Task: estimate the ML-DFT (r2SCAN) result for HfFeAsN (P4/nmm, tetragonal).
Answer: E_form -0.95 eV/atom

Task: estimate the ML-DFT (r2SCAN) result for Zr2InFe10N3 (P6_3/mmc, hexagonal).
Answer: estimated E_gap 0.00 eV